# Learned estimates of DFT results for known or invented materials (not simulated directly)

With ML-r2SCAN meta-GGA, we obtain for VPdAu2 intermetallic [#11] a plasma frequency of 2.88 eV.